Surrogate-model predictions

With ML-estimated HSE06, we obtain for the nearest-neighbour configuration of the F interstitial and one Be atom in place of a host Hf atom in monoclinic HfO2 a neutral complex dissociation energy of 0.81 eV. Calculations on the nearest-neighbour configuration of a single C interstitial and Cl on the As sublattice in zinc-blende GaAs with ML-estimated HSE06 yield a binding energy (positive if they attract) (Cl_As(+2) + C_i(0) → Cl_As–C_i(+2)) of 0.75 eV. Calculations on Al replacing a C atom paired with Cu on the C site in diamond with estimated HSE06 (remark: shallow levels aren't counted) yield a transition level for 0/-1 relative to the VBM of 2.34 eV. With ML-estimated HSE06, we obtain for an As_La substitution next to an extra, interstitial Be atom in A-type La2O3 a stabilization energy of the pair in As_La(0) + Be_i(+2) → As_La–Be_i(+2) of 0.88 eV. With ML-predicted HSE06, we obtain for Ti on the Mg sublattice and Ti at a site normally held by Mg side by side in rock-salt MgO a binding energy of the pair in charge state +1 of 0.42 eV. Calculations on a complex of Ga replacing an Al atom and Na in place of one Al atom in wurtzite AlN with ML-predicted HSE06 yield a neutral-state association energy of 0.07 eV. With ML-HSE06, we obtain for interstitial Cl atoms, q = +3 in TiO2 (space group I41/amd) (anatase) a rate-limiting migration barrier of 1.38 eV. With surrogate HSE06, we obtain for a Ga atom at an interstitial site beside a Ga atom at an interstitial site in wurtzite GaN a binding energy for all-neutral constituents of 1.37 eV. Calculations on the Si_Hf-Zn_Zr pair in Hf0.5Zr0.5O2 in hafnia's polar orthorhombic form, with Hf and Zr in alternate (001) planes with ML-HSE06 (remark: shallow levels aren't counted) yield a -2/-4 level relative to the VBM of 5.29 eV. With surrogate HSE06, we obtain for a single W atom replacing Sc and a single Na interstitial side by side in cubic Sc2O3 (space group Ia-3) (remark: shallow levels aren't counted) a depth of the 0/-1 level below the CBM of 0.74 eV. Calculations on an In_Ga substitution next to an extra, interstitial Cr atom in monoclinic Ga2O3 with ML-estimated HSE06 yield a pair binding energy at total charge +1 of 0.04 eV. With surrogate HSE06, we obtain for a nearest-neighbor pair of Br at an O site and an As atom occupying an O site in hafnon (HfSiO4) a binding energy with the Fermi level at the conduction band's bottom of 0.37 eV. Calculations on the nearest-neighbour configuration of substitutional Ba on the Ge site and Li at an interstitial site in quartz-type GeO2 with ML-HSE06 yield a binding energy with the Fermi level at mid-gap of 2.22 eV. With ML-predicted HSE06, we obtain for S hopping via vacancies in SiC (space group P63mc) (4H, on Si's site, paired with a vacancy of Si, charge 0) a diffusion barrier of 5.59 eV. Calculations on B in interstitial configuration in charge state +1 in ZnO (space group P63mc) (wurtzite) with surrogate r2SCAN yield a rate-limiting migration barrier of 1.15 eV. Calculations on the La_Zn-Ti_Zn complex in cubic ZnSe with estimated HSE06 yield a pair binding energy (La_Zn(+1) + Ti_Zn(0) → La_Zn–Ti_Zn(+1)) of 0.19 eV. With estimated HSE06, we obtain for the W_Ca substitutional defect as a nearest neighbour of interstitial Cu in fluorite CaF2 (remark: shallow levels aren't counted) a location of ε(+4/+3) above the valence band edge of 2.58 eV. With surrogate HSE06, we obtain for a nearest-neighbor pair of boron substituting for silicon and substitutional silver on the silicon sublattice in orthorhombic Si2N2O a binding energy of the 0 complex of 1.21 eV. Calculations on the nearest-neighbour configuration of the N_O substitutional defect and a single Fe atom replacing Al in sapphire (Al2O3) with ML-estimated HSE06 yield a reaction energy gain for Fe_Al(+1) + N_O(+3) → Fe_Al–N_O(+4) of -0.02 eV. With estimated HSE06, we obtain for Al substituting for In directly beside the Cu_In substitutional defect in bixbyite In2O3 (remark: shallow levels aren't counted) a +1/0 charge-state transition energy above the VBM of 0.63 eV. With estimated HSE06, we obtain for a nearest-neighbor pair of an oxygen vacancy and substitutional scandium on the silicon sublattice in low quartz (SiO2) a binding energy (attraction positive) for Sc_Si(-1) + v_O(0) → Sc_Si–v_O(-1) of 0.4 eV. With estimated HSE06, we obtain for Ge on Al's site next to Sr on Al's site in zinc-blende AlAs (remark: shallow levels aren't counted) an energy of the +2/+1 transition below the conduction band bottom of 2.06 eV. With surrogate HSE06, we obtain for the Fe_Zn substitutional defect and B occupying one Zn site side by side in InGaZnO4 (space group P2/m) (an ordered alloy) a binding energy of the pair in charge state +2 of -0.17 eV. Calculations on a Fe_In substitution next to germanium in place of one indium atom in zinc-blende InP (space group F-43m) with ML-estimated HSE06 yield a neutral complex dissociation energy of 0.91 eV.